compound  space group  functional  volume [Å³/atom]
La5Os2  C2/c  ML-DFT-r2SCAN  30.3